{"compound": "SrLi4Ga4C9", "space_group": "P-3m1", "method": "ML-GGA-PBEsol", "formation energy per atom [eV/atom]": -0.13}
{"compound": "NiFe2SnO6", "space_group": "Pnnm", "method": "ML-r2SCAN+U", "electron effective mass m* [m_e]": 7.4}
{"compound": "monoclinic La₃SbO₃", "space_group": "C2/m, no. 12", "system": "substitutional Co impurity at the La site", "method": "ML-HSE06 hybrid DFT", "remark": "further charges may be stable", "E(-/0) - E_VBM [eV]": 0.02}
{"compound": "Ti8N5", "space_group": "R-3m", "system": "(10-17) surface", "method": "ML-r2SCAN meta-GGA", "E_vac − EF [eV]": 3.58}